Machine-learning estimates, not calculations

## film of Sn (101) on LaNi$_{2}$ (100)
ML-estimated r²SCAN+rVV10 results
work of separation per unit area: 2.52 J/m2

## film of HfMo$_{2}$ (110) on Au (111)
ML-estimated r²SCAN+rVV10 results
work of separation per unit area: 4.11 J/m2

## P63/mcm Hf5Si3(10-11) on Fm-3m Ag(110)
ML-estimated r²SCAN+rVV10 results
work of separation per unit area: 2.74 J/m2

## film of SrMg$_{2}$As$_{2}$ (0001) on Sr$_{3}$As$_{4}$ (010)
ML-estimated r²SCAN+rVV10 results
work of separation per unit area: 0.67 J/m2

## film of ZrSiS (001) on Cs$_{2}$SnCl$_{6}$ (100)
ML-estimated r²SCAN+rVV10 results
remark: this method failed a lab check: work of separation
work of separation per unit area: 0.21 J/m2

## film of TiSi$_{2}$ (010) (Fddd) on VFeSb (110)
ML-estimated r²SCAN+rVV10 results
remark: this method failed a lab check: work of separation
work of separation per unit area: 3.12 J/m2

## I-42m Ag2BaGeS4(110) on C2/c LiTa3O8(110)
ML-estimated r²SCAN+rVV10 results
work of separation per unit area: 0.59 J/m2

## Fm-3m LiF(100) on Fm-3m LiCl(100)
ML-estimated r²SCAN+rVV10 results
work of separation per unit area: 0.2 J/m2

## Cmcm VB(111) on I4/mcm CoSn2(100)
ML-estimated r²SCAN+rVV10 results
work of separation per unit area: 1.97 J/m2

## film of Co$_{2}$Si (001) on WSi$_{2}$ (001)
ML-estimated r²SCAN+rVV10 results
work of separation per unit area: 4.02 J/m2

## film of Co$_{2}$AlSi$_{2}$ (0001) on Pb$_{3}$O$_{4}$ (110)
ML-estimated r²SCAN+rVV10 results
remark: this method failed a lab check: work of separation
work of separation per unit area: 1.06 J/m2

## P4/mmm CuAu(110) on Ia-3 Y2O3(110)
ML-estimated r²SCAN+rVV10 results
remark: this method failed a lab check: work of separation
work of separation per unit area: 1.13 J/m2